Fe13Al3 (space group C2) | ML-DFT (r2SCAN) | room-temperature resistivity 27.1 micro-ohm cm
rhombohedral Ac₄Y₈P₇CS₄ (space group R-3) | ML-DFT (r2SCAN) | E_f -1.91 eV atom⁻¹
orthorhombic Ca₃In intermetallic (space group Pnma), neutral In vacancy, In-rich regime | ML-DFT (r2SCAN) | E_form 2.10 eV
amorphous Ta68Co23Ge9 oxide | ML-r2SCAN+rVV10 (remark: a learned potential made the glass) | volumetric mass density 7.02 g/cm^3
rhombohedral Pr₂Y₂Fe₅CoSi₄ (space group R3m) | ML-DFT (r2SCAN) | room-temperature resistivity 95 micro-ohm cm
interface between YNi₃ and AlGaN₂(000-1) | ML-DFT (r2SCAN) | interface energy per unit area 1.09 J/m²
orthorhombic zirconium gallium germanide (ZrGaGe) (space group Cmcm) | ML-DFT (r2SCAN) | estimated electronic band gap 0.00 eV
Cu(001)–SrF₂(110) interface | ML-r2SCAN+rVV10 (remark: this method failed a lab check) | work of separation 0.49 J/m²